Compound, Space group, Functional, Lowest plasmon frequency [eV]
Cs9Y10In5O6, P21, ML-r²SCAN, 7.7
Ca2Cu4GaZr3, P-4m2, ML-r²SCAN, 13.4
YZn13, R-3, ML-r²SCAN, 12.5
HfTiIr2, P4/mmm, ML-r²SCAN, 13.5
Ag2HfAu, P63/mmc, ML-r²SCAN, 10.7
Sr2In4GaGe2Pt2, R3m, ML-r²SCAN, 12.4
Ca3Cu3Ge8, C2/m, ML-r²SCAN, 15.0
Sc6SbP3S2, C2/m, ML-r²SCAN, 18.3
RbNi2SbAs, P21/m, ML-r²SCAN, 12.4
BaIrSn, C2/m, ML-r²SCAN, 11.1
Ti3Mn2Ir2Ru, R-3m, ML-r²SCAN, 12.6
Y2CoSb4, P-4m2, ML-r2SCAN+rVV10, 15.8
BaYGa2Al4, Amm2, ML-r²SCAN, 12.8
Sc4BiAs2Te, P2/m, ML-r2SCAN+rVV10, 16.8
Ca8AuGa2, C2/m, ML-r²SCAN, 10.4
Sr2CaAg2Al7, R-3m, ML-r²SCAN, 12.4
Y3Ni5Si, Imma, ML-r²SCAN, 14.3
SrDyIn2CuPt, C2/m, ML-r²SCAN, 11.9
MgRu2Si, P4/mmm, ML-r²SCAN, 20.4
La3Ce6Cu3Ge7Rh7, P3m1, ML-r²SCAN, 13.8
NiVCP, P-3m1, ML-r²SCAN, 21.7
Au2VNi, P4/mmm, ML-r²SCAN, 11.9
La2Rh2Sn, R-3m, ML-r²SCAN, 12.3
BiTa2Ni8, C2/m, ML-r²SCAN, 16.5